Task: estimate the ML-DFT (r2SCAN) result for amorphous Sr-Si-Al-O (cation ratio Sr:Si:Al = 46:33:21) (remark: a learned potential made the glass).
Answer: energy of formation (E_form) -3.19 eV atom⁻¹

Task: estimate the ML-DFT (r2SCAN) result for ordered In0.25Ga0.75N [P21/m] (at 300 K).
Answer: κ_lat without phonon-isotope scattering 76 W m-1 K-1